Output of a DFT surrogate for real and hypothetical materials (not first-principles results)

Formula & Space group & System & Theory & Remark & Acceptor level (−/0) above E$_{v}$ [eV] \\
\hline
YSiS3 & P21/c & S on Y's site & ML-r2SCAN+rVV10 with HSE06 band edges & further charges may be stable & 1.05 \\
SbScSe$_{3}$ & R3m & As incorporated on the Se sublattice & ML-HSE06 & further charges may be stable & 0.00 \\
BeHg$_{2}$Te$_{3}$ & Cmc2$_{1}$ & Mg incorporated on the Hg sublattice & ML-r2SCAN+rVV10 with HSE06 band edges & further charges may be stable & 1.54 \\
Li$_{3}$O$_{6}$SbZn$_{2}$ & C2/m & Ge incorporated on the O sublattice & ML-DD-RSH-CAM & further charges may be stable & 4.64 \\
K3VO3S & P21/m & N on O's site & ML-r2SCAN with HSE06 band edges & further charges may be stable & 1.83 \\
Ga$_{3}$O$_{7}$P & R3m & Mg incorporated on the Ga sublattice & ML-HSE06 & further charges may be stable & 1.13 \\
AgInMg$_{2}$Te$_{4}$ & Cm & Mg on the In site & ML-HSE06 & further charges may be stable & 0.11 \\
SrGa2O4 & P21/c & Mn on Ga's site & ML-r2SCAN with HSE06 band edges & further charges may be stable & 3.69 \\
BiGaO$_{6}$Se & P312 & Ga on the Bi site & ML-r2SCAN with HSE06 band edges & further charges may be stable & 2.55 \\
Ag$_{2}$AsFO$_{3}$ & C2/c & B incorporated on the O sublattice & ML-r2SCAN with HSE06 band edges & further charges may be stable & 1.55 \\
GaGe$_{2}$KS$_{4}$ & I$\bar{4}$2m & Ge on the Ga site & ML-r2SCAN with HSE06 band edges & further charges may be stable & 1.22 \\
CdGeK$_{2}$O$_{4}$ & Pca2$_{1}$ & Pm incorporated on the K sublattice & ML-r2SCAN with HSE06 band edges & further charges may be stable; 4f levels left out & 4.04 \\